Machine-learning estimates, not calculations

[surrogate HSE06] sinoite (Si2N2O), nearest-neighbour configuration of an extra Fe atom between lattice sites and one F atom in place of a host O atom (remark: shallow levels aren't counted): transition level above valence band (+2/+1) = 1.82 eV
[ML-predicted HSE06] monoclinic HfO2, interstitial Li atom with the C interstitial as its nearest neighbour (remark: shallow levels aren't counted): transition level for +5/+3 relative to the VBM = 2.63 eV
[ML-predicted HSE06] zinc-blende GaP, Be_Ga-F_P pair (remark: shallow levels aren't counted): ε(0/-1) − E_V = 1.46 eV
[ML-predicted HSE06] A-type La2O3, Be on La's site next to Re on La's site (remark: shallow levels aren't counted): -4/-5 thermodynamic level (from VBM) = 5.16 eV